monoclinic ordered Mg$_{0.25}$Hg$_{0.75}$O (space group C2) by ML-r2SCAN+rVV10 => estimated energy band gap 1.7 eV
orthorhombic SrHf$_{4}$As$_{8}$Pt$_{2}$ (space group Fmmm) by ML-DFT (r2SCAN) => estimated energy band gap 0.0 eV
tetragonal AgAu$_{2}$Bi (space group P4/mmm) by ML-DFT (r2SCAN) => estimated energy band gap 0.0 eV
hexagonal HfTa$_{4}$Ti$_{3}$As$_{4}$C$_{6}$ (space group P$\bar{6}$m2) by ML-DFT (r2SCAN) => estimated energy band gap 0.0 eV
triclinic Hf$_{7}$TaO$_{16}$ (space group P1) by ML-DFT (r2SCAN) => estimated energy band gap 0.8 eV
tetragonal Sr$_{9}$In$_{2}$Sb$_{11}$Ru$_{3}$Au$_{8}$ (space group P4mm) by ML-DFT (r2SCAN) => estimated energy band gap 0.0 eV
tetragonal Sc$_{2}$CrPdC (space group P4/mmm) by ML-DFT (r2SCAN) => estimated energy band gap 0.0 eV
orthorhombic LaGaLi$_{2}$ (space group Pnma) by ML-DFT (r2SCAN) => estimated energy band gap 0.0 eV
cubic Ti$_{2}$Cu$_{6}$As$_{2}$Pd$_{6}$O$_{21}$ (space group Pn$\bar{3}$) by ML-r2SCAN+U => estimated energy band gap 0.0 eV
orthorhombic Li$_{2}$MnSiSe$_{4}$ (space group Pmn2$_{1}$) by ML-DFT (r2SCAN) => estimated energy band gap 2.5 eV
KAg3Ca4Si3S12 (space group P-43n) by ML-r2SCAN+rVV10 => estimated energy band gap 2.7 eV
tetragonal Y$_{2}$PdZn (space group P4/mmm) by ML-DFT (r2SCAN) => estimated energy band gap 0.0 eV